Estimates only: a machine-learned model predicted what each named method would give, and no value below is a calculation or measurement. Some random noise has been added.

Method: ML-estimated r2SCAN; property: dopant segregation energy; structure: an interstitial Mo atom at the interface of Si(001) with an overlayer of HfSn (relaxed from COD 2310242) (remark: an idealized interface); value: about -2.5 eV.
For N substituting for Ge in the interfacial region of Sc3Si5/Ge(001) (remark: an idealized interface), we find the ML-estimated r2SCAN segregation energy (minimum dopant energy over interface sites minus its energy within the semiconductor) to be -2.72 eV.
Entry for the As_Ge substitutional defect at the interface of PtSi on Ge(111) (remark: an idealized interface): ML-estimated r2SCAN dopant segregation energy = -0.63 eV.
Estimated interfacial segregation energy (energy at the preferred interface site, taking the semiconductor interior as zero) for one F atom in an interstitial position at the buried interface of PdGe-covered Si(001) (remark: an idealized interface) (ML-estimated r2SCAN): about -1.0 eV.
Applied to a single O interstitial where La3In meets Si(001) (remark: an idealized interface), ML-estimated r2SCAN gives the segregation energy per atom (most stable interface position minus a position inside the semiconductor) as -1.7 eV.
The dopant segregation energy (best interface site relative to the semiconductor interior, negative if the interface is preferred) that ML-estimated r2SCAN assigns to a single O interstitial placed at the Cu2As-on-Si(001) interface (remark: an idealized interface) is -0.5 eV.
Next is the Hf_i defect sitting between the Mg film and the SiGe(001) surface (remark: an idealized interface), where ML-estimated r2SCAN puts the interfacial segregation energy at -2.88 eV.
Evaluating the bulk-to-interface transfer energy (dopant energy at the best interface site minus that in the semiconductor) for substitutional In on the Si site where VN meets Si(110) (remark: an idealized interface) with ML-estimated r2SCAN gives about -1.14 eV.
Within the ML-estimated r2SCAN approximation, the dopant segregation energy (best interface site relative to the semiconductor interior, negative if the interface is preferred) for Ga at a site normally held by Ge placed at the Y3Si5 (AlB2 type with ordered vacancies)-on-Ge(111) interface (remark: an idealized interface) takes the value -0.2 eV.
For the best-site segregation energy (interface minus semiconductor interior) of an extra Zn atom between lattice sites at the interface between amorphous Zn0.7Zr0.3O1.3 and Si(001) (remark: an idealized interface; a learned potential made the glass), ML-estimated r2SCAN yields -1.5 eV.
The ML-estimated r2SCAN result for the segregation energy of the PdGe (MnP type)/Si(111) interface with an extra Au atom between lattice sites (remark: an idealized interface) is about -2.21 eV.
The ML-estimated r2SCAN prediction for the interfacial dopant segregation energy of the Mo_i defect at the boundary between Si(001) and a film of TaGe2 (CrSi2 type) (remark: an idealized interface) is -1.3 eV.
